{"formula": "trigonal Bi5Pr3O12", "sg": "P-3c1", "xc": "ML-r2SCAN meta-GGA", "lattice vibrational free energy at 298 K [meV atom⁻¹]": 5}
{"formula": "orthorhombic GaPd3La", "sg": "Imma", "xc": "ML-r2SCAN meta-GGA", "interband contribution to ε2 at 1 eV": 30}